Estimated by a model fitted to DFT

ZnS (F-43m), Hf migration by the vacancy mechanism, zinc-blende, on Zn's site, paired with a vacancy of Zn, charge -2 by estimated DFT-r2SCAN → migration barrier 1.62 eV
monoclinic HfO2, pair made of an interstitial Cu atom and an interstitial H atom by surrogate DFT-HSE06 (remark: shallow levels aren't counted) → (0/2+) defect level above the top of the valence band 3.64 eV
monoclinic Ga2O3, pair made of substitutional C on the Ga site and an interstitial Li atom by ML-estimated DFT-HSE06 → binding energy E_b (energy cost of separating the pair) for (C_Ga-Li_i)[3+] from C_Ga[2+] + Li_i[1+] 0.03 eV
anatase TiO2 (I41/amd), C on Ti's site next to interstitial F by ML-estimated DFT-HSE06 → binding energy E_b (energy cost of separating the pair) for neutral defects 0.77 eV